* Hg0.125Cd0.125Mg0.75Te/MgTe on Hg0.25Cd0.75Te(001): ML-HSE06 + spin-orbit coupling (remark: this method failed a lab check) conduction-band offset (MgTe minus Hg0.125Cd0.125Mg0.75Te) 0.6 eV
* In0.1875Ga0.8125As0.25Sb0.75/AlSb on GaSb(110): ML-HSE06 + spin-orbit coupling (remark: this method failed a lab check) conduction-band offset (AlSb minus In0.1875Ga0.8125As0.25Sb0.75) 0.8 eV
* GaAs1−xSbx (x = 0.125)/AlxIn1−xAs (x = 0.8125) on GaAs(001): ML-HSE06 + spin-orbit coupling (remark: this method failed a lab check) conduction-band offset (Al0.8125In0.1875As minus GaAs0.875Sb0.125) 0.2 eV
* Al0.5625Ga0.4375As/In0.3125Al0.6875P on AlAs0.8125P0.1875(001): ML-HSE06 + spin-orbit coupling (remark: this method failed a lab check) conduction-band offset (In0.3125Al0.6875P minus Al0.5625Ga0.4375As) -0.3 eV